# A fitted model's guesses for materials that may not exist

Calculations on YIn3S6 (R3) with ML-HSE06 yield a predicted band gap of 2.18 eV.
Calculations on SrV4O10 (Cm) with ML-GW (G₀W₀@r²SCAN) yield a predicted band gap of 0.97 eV.
Calculations on MgAlB3O6F2 (P21/c) with ML-HSE06 yield a predicted band gap of 8.18 eV.
With ML-HSE06, we obtain for K6Ba8Re12O39 (I23) a predicted band gap of 0.36 eV.
With ML-HSEsol, we obtain for LiSr5GdCa5O12 (P21/m) a predicted band gap of 4.80 eV.
Calculations on Cs7KLiAg7Se8 (P63/mmc) with ML-HSE06 yield a predicted band gap of 1.90 eV.
With ML-HSE06, we obtain for CuPb3AuSe4Br3 (P63) a predicted band gap of 0.64 eV.
Calculations on CaAl2SiS6 (Cccm) with ML-DD-r²SCANH with spin-orbit coupling yield a predicted band gap of 5.11 eV.
With ML-HSE06, we obtain for Hf3Co4As4 (I-42m) a predicted band gap of 0.54 eV.
With ML-HSE06, we obtain for Mn3CdReTeO12 (Immm) a predicted band gap of 1.45 eV.
With an ML model of an optimally tuned hybrid with spin-orbit coupling, we obtain for YIn4Bi3S12 (P63/m) a predicted band gap of 2.29 eV.
Calculations on Hf3Se3N2 (Cmcm) with ML-DD-r²SCANH with spin-orbit coupling yield a predicted band gap of 2.09 eV.
Calculations on NH4La(C2O4)2 (P21/c) with ML-HSE06 yield a predicted band gap of 4.83 eV.
Calculations on Mn3Tc5Ge2Te20 (P-1) with ML-HSE06 yield a predicted band gap of 0.14 eV.
Calculations on GdY3Sc5BrO13 (R32) with ML-HSE06 yield a predicted band gap of 5.31 eV.
Calculations on Sr3Ca3Pb8S14 (Pm) with ML-HSE06 yield a predicted band gap of 1.91 eV.
Calculations on cubic perovskite KUO3 with ML-HSE06 yield a predicted band gap of 3.85 eV.
With ML-HSE06, we obtain for Rb3LaGa9Sb5As6 (P21) a predicted band gap of 0.92 eV.
With ML-HSE06, we obtain for Lu14HfZr2Au7C10 (Pm) a predicted band gap of 0.00 eV.
Calculations on KMg2ScO4 (P-1) with ML-G0W0 with spin-orbit coupling yield a predicted band gap of 6.81 eV.
With ML-HSEsol, we obtain for ZnGaAsS (Pca21) a predicted band gap of 2.17 eV.
With ML-HSE06, we obtain for AgPdMoO6 (P-31c) a predicted band gap of 0.00 eV.
With ML-HSE06, we obtain for Na4Sc5Ag6F25 (F222) a predicted band gap of 4.33 eV.
Calculations on Na9Tl7Si14PbO45 (P4/mmm) with ML-HSE06 with spin-orbit coupling yield a predicted band gap of 3.14 eV.
With ML-GW (G₀W₀@r²SCAN), we obtain for NiCuSiTe3 (Pc) a predicted band gap of 0.54 eV.
With ML-HSE06, we obtain for BaNiMnS3 (I-43m) a predicted band gap of 1.53 eV.
With ML-HSE06, we obtain for Al2SnS4 (Cccm) a predicted band gap of 2.75 eV.
With ML-HSE06, we obtain for C26H36Br2Cl4O6 (P-1) a predicted band gap of 3.95 eV.
With ML-G0W0 with spin-orbit coupling, we obtain for RbLiCd3S4 (Cm) a predicted band gap of 3.03 eV.
With ML-HSE06, we obtain for Rb3Ce3P2Ir2Cl22 (R-3) a predicted band gap of 2.90 eV.
With ML-HSE06, we obtain for B44C3 (P1) a predicted band gap of 1.97 eV.
Calculations on Ba7Mn8Y4O21 (C2/m) with ML-HSE06 yield a predicted band gap of 2.94 eV.